Within ML-DFT (r2SCAN), Sc2Ir3Bi (space group P4/nmm, no. 129) is found to have a plasma frequency of 3.6 eV.
V16Zn5Ga3C6 (space group P-6m2) was studied in ML-DFT (r2SCAN), where its plasma frequency equals 2.1 eV.